Estimates, from a fitted model

For each compound: ML-estimated forbidden gap [eV]; ML-estimated formation enthalpy [eV/atom]; ML-estimated linear thermal expansion coefficient [10⁻⁶ K⁻¹]
Pb0.9Ca0.1TiO3 is 3.63, -2.6, 6.4
Nd4 Sr1 Te7 is 1.07, -1.7, 14.1
Te0.27Se0.73 is 1.34, -0.01, 28.0
Rb2LiGdCl6 is 6.07, -2.4, 30.1
Br6 Pt1 Rb2 is 1.81, -1.2, 42.4
Sn0.5Ba0.5Cl2 is 4.15, -2.0, 24.7
La1 S6 Y3 is 2.36, -2.4, 11.7
BiIS0.08Se0.92 is 1.33, -0.36, 22.3